# Estimates from a network trained on simulations for known or invented materials (not calculations)

Formula & Symmetry & Theory & Result \\
\hline
monoclinic Y$_{2}$W$_{4}$O$_{15}$ & P2$_{1}$/c, #14 & ML-r²SCAN & electronic contribution to the dielectric constant from r2SCAN 3.2 \\
triclinic Ba$_{2}$Cu$_{4}$AgPPdO$_{11}$ & P$\bar{1}$, #2 & ML-r²SCAN & electronic contribution to the dielectric constant from r2SCAN 5.1 \\
Sn2SeS & P21/m & ML-r²SCAN and r²SCAN+rVV10 & high-frequency dielectric constant ε$_{∞}$ 14 \\
BaSeO3 & Pnma & ML-HSE & high-frequency dielectric constant ε$_{∞}$ 3.1 \\
Zn3SrTa2O9 & P63/m & ML-HSE & high-frequency dielectric constant ε$_{∞}$ 3.5 \\
Mg3BeS4 & R3m & ML-r²SCAN & electronic contribution to the dielectric constant from r2SCAN 4.0 \\
BaFe2OS2 & Pmmn & ML-HSE & high-frequency dielectric constant ε$_{∞}$ 6.0 \\
orthorhombic Y$_{4}$Ag$_{2}$SbMoO$_{13}$ & Pnma, #62 & ML-r²SCAN & electronic contribution to the dielectric constant from r2SCAN 5.7 \\